Estimates for ideal, clean interfaces

compound, method, remark, result
cubic HoMg(100)/hexagonal Co(0001) junction, estimated r2SCAN+rVV10, -, ideal work of separation (W_sep) 3.3 J m-2
hexagonal Mo2GaC(0001)/tetragonal Cr5B3(101) junction, estimated r2SCAN+rVV10, -, ideal work of separation (W_sep) 5.8 J m-2
AgMg(110)/Ni2B(112) stack, estimated r2SCAN+rVV10, "this method has passed no lab check, and failed one on pairs that react", separation work 3 J m-2
trigonal IrGe4(10-11)/trigonal HfS2(0001) junction, estimated r2SCAN+rVV10, this method failed a lab check: work of separation, ideal work of separation (W_sep) 0.4 J m-2
cubic PtSn2(110)/cubic Nb3Ge(110) junction, estimated r2SCAN+rVV10, -, ideal work of separation (W_sep) 2.8 J m-2
Fm-3m Ca(110) on Im-3m Nb(110), estimated r2SCAN+rVV10, -, ideal work of separation (W_sep) 1.8 J m-2
I4/mmm Pt2Si(100) on P6/mmm TaB2(0001), estimated r2SCAN+rVV10, -, ideal work of separation (W_sep) 4.4 J m-2
hexagonal ZrNi3(10-10)/tetragonal TiH2(101) junction, estimated r2SCAN+rVV10, -, ideal work of separation (W_sep) 3.2 J m-2
orthorhombic BaPd(010)/rhombohedral Sb(0001) junction, estimated r2SCAN+rVV10, -, ideal work of separation (W_sep) 0.9 J m-2
cubic CoAl(100)/hexagonal NiAs(10-11) junction, estimated r2SCAN+rVV10, -, ideal work of separation (W_sep) 4.3 J m-2
P42/mnm IrO2(100) on Pm-3m TiRu(100), estimated r2SCAN+rVV10, -, ideal work of separation (W_sep) 6.1 J m-2
Li(110) on W-ended W2B(001) (CuAl2 structure), estimated r2SCAN+rVV10, "this method has passed no lab check, and failed one on pairs that react", separation work 2.5 J m-2
Na(110) on RuO2(101) (rutile structure), estimated r2SCAN+rVV10, "this method has passed no lab check, and failed one on pairs that react", separation work 1.9 J m-2
tetragonal CuAu(001)/tetragonal Ni2B(110) junction, estimated r2SCAN+rVV10, -, ideal work of separation (W_sep) 4 J m-2
tetragonal Cu2ZnGeTe4(001)/cubic Li3NbO4(100) junction, estimated r2SCAN+rVV10, -, ideal work of separation (W_sep) 0.6 J m-2
P-3m1 PtTe2(0001) on Pnma SrGd2O4(001), estimated r2SCAN+rVV10, this method failed a lab check: work of separation, ideal work of separation (W_sep) 0.5 J m-2
hexagonal MoSe2(0001)/hexagonal CdBr2(0001) [4H polytype] junction, estimated r2SCAN+rVV10, -, ideal work of separation (W_sep) 0.2 J m-2
cubic Na(111)/cubic TmTl(111) junction, estimated r2SCAN+rVV10, -, ideal work of separation (W_sep) 1.1 J m-2
cubic TbZn(110)/hexagonal Na3As(0001) junction, estimated r2SCAN+rVV10, this method failed a lab check: work of separation, ideal work of separation (W_sep) 0.8 J m-2
tetragonal FePt(100)/cubic Au(100) junction, estimated r2SCAN+rVV10, -, ideal work of separation (W_sep) 3.6 J m-2
I-42d AgAlSe2(101) on Fm-3m GeTe(110), estimated r2SCAN+rVV10, -, ideal work of separation (W_sep) 0.4 J m-2
tetragonal NbIr(101)/hexagonal TaS2(0001) junction, estimated r2SCAN+rVV10, -, ideal work of separation (W_sep) 2.6 J m-2
Ca(111)/TiO2-ended SrTiO3(001) stack, estimated r2SCAN+rVV10, this method failed a lab check: a work of adhesion's change between two substrates, separation work 2.4 J m-2
Im-3m Li(110) on R-3m Bi2Te2Se(0001), estimated r2SCAN+rVV10, this method failed a lab check: work of separation, ideal work of separation (W_sep) 1.5 J m-2
Pm-3m HfRu(100) on Pm-3m MgPd(110), estimated r2SCAN+rVV10, -, ideal work of separation (W_sep) 3.3 J m-2
orthorhombic Co2Si(101)/trigonal BaMg2Sb2(0001) junction, estimated r2SCAN+rVV10, this method failed a lab check: work of separation, ideal work of separation (W_sep) 2 J m-2
cubic LiTl(111)/rhombohedral KPrS2(0001) junction, estimated r2SCAN+rVV10, this method failed a lab check: work of separation, ideal work of separation (W_sep) 0.4 J m-2
tetragonal BaNb4O6(100)/cubic Ag(100) junction, estimated r2SCAN+rVV10, -, ideal work of separation (W_sep) 2.1 J m-2
hexagonal Ni3N(11-21)/tetragonal HfO2(100) junction, estimated r2SCAN+rVV10, this method failed a lab check: work of separation, ideal work of separation (W_sep) 1.6 J m-2
I4/mmm Pa(110) on Pmmn TaNi3(001), estimated r2SCAN+rVV10, -, ideal work of separation (W_sep) 4.5 J m-2
cubic RbI(110)/rhombohedral BaNiF6(11-20) junction, estimated r2SCAN+rVV10, -, ideal work of separation (W_sep) 0.4 J m-2
Fm-3m Cu(100) on Fm-3m K2O(110), estimated r2SCAN+rVV10, this method failed a lab check: work of separation, ideal work of separation (W_sep) 0.9 J m-2